formula	space group	case	method	remark	result
AgInTeS	I2<sub>1</sub>2<sub>1</sub>2<sub>1</sub>	neutral V<sub>S</sub> center, S-rich	ML-r²SCAN	-	energy of formation 2.06 eV
AgCo<sub>2</sub>	P6<sub>3</sub>/mmc	-	ML-r²SCAN	-	E<sub>form</sub> 0.25 eV per atom
RuGa on 4H-SiC(0001)	-	-	ML-r2SCAN with HSE06 band edges	this method failed a lab check	n-SBH 1.44 eV
Ag<sub>2</sub>SnTe<sub>2</sub>Se	Cmc2<sub>1</sub>	Pd<sub>i</sub> center	an ML model of the study of a defect (r2SCAN+rVV10, against HSE06's band edges)	further charges may be stable	defect formation energy E<sub>f</sub> (E<sub>F</sub> at midgap, most favorable chemical potentials) 1.16 eV